Surrogate-model predictions

{"compound": "Fm-3m Cu(110) grown on Pnma CoB(110)", "method": "surrogate r2SCAN+rVV10", "work of separation [J/m²]": 3.48}
{"compound": "Imm2 Cu2SnTe3(101) grown on P63/mmc Na3P(0001)", "method": "surrogate r2SCAN+rVV10", "remark": "this method failed a lab check: work of separation", "work of separation [J/m²]": 0.69}
{"compound": "Fd-3m ZrMo2(100) grown on C2/c BiO2(100)", "method": "surrogate r2SCAN+rVV10", "remark": "this method failed a lab check: work of separation", "work of separation [J/m²]": 7.7}
{"compound": "P21/c ZnAs2(100) on Fm-3m MgSe(100)", "method": "surrogate r2SCAN+rVV10", "work of separation [J/m²]": 0.4}
{"compound": "Mo(110) on SrHfO3(001) (orthorhombic perovskite structure)", "method": "surrogate r2SCAN+rVV10", "remark": "this method failed a lab check: a work of adhesion's change between two substrates", "work of separation [J/m²]": 1.94}
{"compound": "Pnnm CuSe2(001) on Cmcm BaZnOS(110)", "method": "surrogate r2SCAN+rVV10", "remark": "this method failed a lab check: work of separation", "work of separation [J/m²]": 0.74}
{"compound": "Mo(110) on a LaAlO3(11−20) (rhombohedral perovskite type) substrate", "method": "surrogate r2SCAN+rVV10", "remark": "this method failed a lab check: a work of adhesion's change between two substrates", "work of separation [J/m²]": 1.87}
{"compound": "Im-3m V(100) grown on Pnma TlAgTe(001)", "method": "surrogate r2SCAN+rVV10", "remark": "this method failed a lab check: work of separation", "work of separation [J/m²]": 1.98}
{"compound": "Pm-3m YbHg(110) on R-3m NaYS2(10-14)", "method": "surrogate r2SCAN+rVV10", "remark": "this method failed a lab check: work of separation", "work of separation [J/m²]": 0.91}
{"compound": "Pm-3m TiTc(110) on Fd-3m YPt2(110)", "method": "surrogate r2SCAN+rVV10", "work of separation [J/m²]": 4.05}
{"compound": "P63/mmc Hf2S(0001) grown on Fm-3m HoTe(100)", "method": "surrogate r2SCAN+rVV10", "work of separation [J/m²]": 2.11}
{"compound": "I4/mmm OsAl2(001) grown on I41/amd HfSiO4(110)", "method": "surrogate r2SCAN+rVV10", "work of separation [J/m²]": 1.31}
{"compound": "Pm-3m ScAl3(110) grown on Pm-3m LaZn(100)", "method": "surrogate r2SCAN+rVV10", "work of separation [J/m²]": 2.38}
{"compound": "I4/mmm SrGa4(103) grown on P6/mmm ZrB2(11-20)", "method": "surrogate r2SCAN+rVV10", "work of separation [J/m²]": 2.46}
{"compound": "P-62m Pt2Ge(10-10) grown on R-3m RbNdSe2(10-11)", "method": "surrogate r2SCAN+rVV10", "remark": "this method failed a lab check: work of separation", "work of separation [J/m²]": 0.95}
{"compound": "Cmc21 Bi2SiO5(100) grown on Fm-3m RbBr(100)", "method": "surrogate r2SCAN+rVV10", "work of separation [J/m²]": 0.46}
{"compound": "Ca(111) on a MoB(112) (α-MoB type) substrate", "method": "surrogate r2SCAN+rVV10", "remark": "this method has passed no lab check, and failed one on pairs that react", "work of separation [J/m²]": 2.74}
{"compound": "Fm-3m LiBr(110) grown on F-43m NdPdBi(110)", "method": "surrogate r2SCAN+rVV10", "work of separation [J/m²]": 0.61}
{"compound": "Fm-3m Th(110) grown on I4/mmm Pt2Si(100)", "method": "surrogate r2SCAN+rVV10", "work of separation [J/m²]": 3.89}
{"compound": "Ce(001) on a SrSnO3(001) (orthorhombic perovskite type) substrate", "method": "surrogate r2SCAN+rVV10", "remark": "this method failed a lab check: a work of adhesion's change between two substrates", "work of separation [J/m²]": 3.69}
{"compound": "P4/mmm CuAu(001) on Fm-3m TiN(100)", "method": "surrogate r2SCAN+rVV10", "work of separation [J/m²]": 2.69}
{"compound": "P4/mbm Nb3B2(100) grown on Pmmn Ag3Sn(021)", "method": "surrogate r2SCAN+rVV10", "work of separation [J/m²]": 2.56}
{"compound": "R-3c Ti2O3(0001) grown on R-3m PdCoO2(0001)", "method": "surrogate r2SCAN+rVV10", "work of separation [J/m²]": 5.31}
{"compound": "I4/m Nb4N5(001) grown on Fm-3m Th(100)", "method": "surrogate r2SCAN+rVV10", "work of separation [J/m²]": 3.06}
{"compound": "P42/mnm GeO2(100) grown on R-3m Ba3V2O8(01-15)", "method": "surrogate r2SCAN+rVV10", "work of separation [J/m²]": 0.75}
{"compound": "Pnma TiSi(001) grown on Pm-3m YAg(110)", "method": "surrogate r2SCAN+rVV10", "work of separation [J/m²]": 2.33}
{"compound": "P-3m1 ZrTe2(0001) grown on I41md TaP(001)", "method": "surrogate r2SCAN+rVV10", "work of separation [J/m²]": 2.07}
{"compound": "P6/mmm TaB2(10-11) grown on Fd-3m PrMg2(110)", "method": "surrogate r2SCAN+rVV10", "work of separation [J/m²]": 2.76}
{"compound": "Pt(001) on Ti-ended Ti5Si3(10−11) (Mn5Si3 structure)", "method": "surrogate r2SCAN+rVV10", "remark": "this method has passed no lab check, and failed one on pairs that react", "work of separation [J/m²]": 5.72}
{"compound": "Fd-3m YNi2(100) grown on Cmcm ScGe(001)", "method": "surrogate r2SCAN+rVV10", "work of separation [J/m²]": 2.64}
{"compound": "Fm-3m TiN(100) on Fm-3m Ac(100)", "method": "surrogate r2SCAN+rVV10", "work of separation [J/m²]": 1.45}
{"compound": "Fm-3m HoTe(100) on Pnma AlO2H(100)", "method": "surrogate r2SCAN+rVV10", "remark": "this method failed a lab check: work of separation", "work of separation [J/m²]": 0.69}